Estimates, from a fitted model

For each compound: ML-estimated Debye temperature Θ_D [kelvin]; ML-estimated rigidity [GPa]; ML-estimated thermal conductivity [W m⁻¹ K⁻¹]
ordered Al0.75Ga0.25 (P6_3/mmc) 350 27.1 125
Ba0.7225Ca0.1275Ir4As12 300 68 4.21
Zn3NiSnO6 (R-3c) 450 63 3.17
Au6Ca2Se5 140 14.1 0.68
RbIr2Ge9 270 41.0 5.0
VPdB 520 116 21.6
MgMnH2C3O7 440 26.9 3.08
Mg2N 570 43.3 60
LiNiCl3 250 12.6 1.88
gold(III) selenide 150 13.6 1.28
Mo5P1.8B1.2 490 130 17.8
Cs8La2Zr2Ti2O15 260 25.4 0.75
Zr3Pt7 280 78 13.0
Au0.4Pt0.6Te2 190 27.1 1.48
ScSiF 520 56 11.1
AuTeBi (P6_3/mmc) 140 19.6 0.84
Ca2Ti2Sb2OF2 280 38.4 1.74
CeMg3Pd6 260 40.3 23.1
MgMo0.1Ti0.9 380 35.4 13.9
Cs2Pd3Se4 130 7.5 1.15
Ru7Co3 490 135 46.6
CdSbPt5 220 56 23.2
Ba0.84Sr0.16Pb3 130 16.5 9.5
Ta3VSe6 250 49.1 2.03